Compound  Space group  Case  Theory  Remark  Midgap formation energy [eV]
Ag₂HgGeO₃S  Cmm2  O vacancy (VO), under the most favorable growth conditions for the defect  ML-r²SCAN+rVV10 with HSE06 band edges  further charges may be stable  1.05
Ge  P6₃/mmc  Cl interstitial (Clᵢ), under the most favorable growth conditions for the defect  ML-r²SCAN with HSE06 band edges  further charges may be stable  2.87
Ce₃PuN₆  P1̄  H interstitial (Hᵢ), under the most favorable growth conditions for the defect  ML-r²SCAN with HSE06 band edges  further charges may be stable  0.12
Al₄SiO₈  C2/m  Al on the Si site (AlSi), under the most favorable growth conditions for the defect  ML-r²SCAN with HSE06 band edges  further charges may be stable  -1.21